Learned estimates of DFT results for materials that may not exist (not simulated directly):

We ran ML-DFT (r2SCAN) on NbAl3/AlGaSb2(001) and found that its interface energy E_int is 1.35 J/m2. When rhombohedral Pd3NiFeK5O11 [R-3m] is calculated with ML-r2SCAN and HSE06, the εs is 9.8.